- amorphous Ti65Zn35 oxide: ML-r²SCAN (remark: a learned potential made the glass) dielectric constant κ (static) 26
- amorphous Si71Al26Ca3 oxynitride with 52% N: ML-r²SCAN (remark: a learned potential made the glass) dielectric constant κ (static) 8
- non-crystalline SiO2-TiO2-La2O3 (24 mol% TiO2 and 9.3 mol% La2O3, balance SiO2): ML-r²SCAN (remark: a learned potential made the glass) dielectric constant κ (static) 9
- amorphous Si51Sn35As14 oxide: ML-r²SCAN (remark: a learned potential made the glass) dielectric constant κ (static) 7.0
- non-crystalline S64Te21Zr15: ML-r²SCAN (remark: a learned potential made the glass) dielectric constant κ (static) 16
- non-crystalline TiO2-Sc2O3-Al2O3-La2O3 (18.1 mol% Sc2O3, 7.7 mol% Al2O3 and 3.2 mol% La2O3, balance TiO2): ML-r²SCAN (remark: a learned potential made the glass) dielectric constant κ (static) 24
- non-crystalline HfO2-Al2O3-SiO2 (39.5 mol% SiO2 and 19.8 mol% Al2O3, balance HfO2): ML-r²SCAN (remark: a learned potential made the glass) dielectric constant κ (static) 9
- non-crystalline Nb2O5-TeO2-ZrO2 (29.5 mol% ZrO2 and 28.2 mol% Nb2O5, balance TeO2): ML-r²SCAN (remark: a learned potential made the glass) dielectric constant κ (static) 22
- non-crystalline Te57H43: ML-r²SCAN (remark: a learned potential made the glass) dielectric constant κ (static) 23
- amorphous Hf50Y50 oxynitride with 27% N: ML-r²SCAN (remark: a learned potential made the glass) dielectric constant κ (static) 21
- amorphous Al71Zr24Y5 oxide: ML-r²SCAN (remark: a learned potential made the glass) dielectric constant κ (static) 13
- amorphous Ge47Sn16Sb7Se30: ML-r²SCAN (remark: a learned potential made the glass) dielectric constant κ (static) 30
- non-crystalline SiO2-B2O3-Li2O (25.5 mol% B2O3 and 1.9 mol% Li2O, balance SiO2): ML-r²SCAN (remark: a learned potential made the glass) dielectric constant κ (static) 3.8
- non-crystalline Sn0.88Si0.12O2: ML-r²SCAN (remark: a learned potential made the glass) dielectric constant κ (static) 14
- amorphous Sb38Ga21Te41: ML-r²SCAN (remark: a learned potential made the glass) dielectric constant κ (static) 31
- non-crystalline Zr0.39Hf0.35Si0.14Lu0.12O0.6N0.9: ML-r²SCAN (remark: a learned potential made the glass) dielectric constant κ (static) 24